Task: estimate the ML-r²SCAN result for the (110) surface plane of ScH2 (scandium dihydride) in #225.
Answer: tensile surface stress τ averaged over in-plane directions 0.67 N/m

Q: What does ML-r²SCAN+U give for the (010) surface of Sc2Ge2O7 in P-1?
A: The tensile surface stress τ averaged over in-plane directions is 1.64 N/m.

Q: What does ML-r²SCAN give for the (11-1) surface of Cr4Sn3AsO16 in C2/c?
A: The tensile surface stress τ averaged over in-plane directions is 0.90 N/m.

Task: estimate the ML-r²SCAN result for the (001) surface plane of Ti4YN5 in #1.
Answer: tensile surface stress τ averaged over in-plane directions 2.26 N/m

Task: estimate the ML-r²SCAN result for the (0001) surface plane of La6B5N in #167.
Answer: tensile surface stress τ averaged over in-plane directions 0.48 N/m

Task: estimate the ML-r²SCAN result for the (11-22) surface plane of Sc2LaO4I in #152.
Answer: tensile surface stress τ averaged over in-plane directions 0.98 N/m

Task: estimate the ML-r²SCAN result for the (101) surface plane of Ga2Ru2Ca in #139.
Answer: tensile surface stress τ averaged over in-plane directions 0.97 N/m

Q: What does ML-r²SCAN give for the (11-1) surface of Ba2Pd(PO4)2 in C2/m?
A: The tensile surface stress τ averaged over in-plane directions is 0.27 N/m.

Q: What does ML-r²SCAN give for the (110) surface plane of Au2CuPt in #123?
A: The tensile surface stress τ averaged over in-plane directions is 2.48 N/m.

Q: What does ML-r²SCAN give for the (001) surface plane of Au3Ni2La4 in #10?
A: The tensile surface stress τ averaged over in-plane directions is 0.44 N/m.

Q: What does ML-r²SCAN give for the (10-11) surface plane of ScHfN2 in #166?
A: The tensile surface stress τ averaged over in-plane directions is 0.21 N/m.

Q: What does ML-r²SCAN give for the (111) surface plane of FeZrSi in #62?
A: The tensile surface stress τ averaged over in-plane directions is 1.08 N/m.

Task: estimate the ML-r²SCAN result for the (311) surface of LaCo4Ag in F-43m.
Answer: tensile surface stress τ averaged over in-plane directions 1.38 N/m

Q: What does ML-r²SCAN give for the (001) surface plane of Al2In3Ge4 in #12?
A: The tensile surface stress τ averaged over in-plane directions is 0.56 N/m.

Task: estimate the ML-r²SCAN result for the (001) surface plane of Sn7AgNi16V7Sr2 in #63.
Answer: tensile surface stress τ averaged over in-plane directions 0.93 N/m

Q: What does ML-r²SCAN+rVV10 give for the (110) surface plane of CdMgSe2 in #31?
A: The tensile surface stress τ averaged over in-plane directions is 0.17 N/m.